monoclinic RhAu3In intermetallic in Cm, no. 8 by ML-HSE06 -> predicted band gap 0.0 eV
Cs4VSe4 in P42/nmc by ML-DD-r2SCANH with spin-orbit coupling -> predicted band gap 2.4 eV
K5La4Si4O16F in I-4 by ML-HSE06 -> predicted band gap 6.5 eV
Li6Zr2O7 in C2/c by ML-HSE06 -> predicted band gap 5.6 eV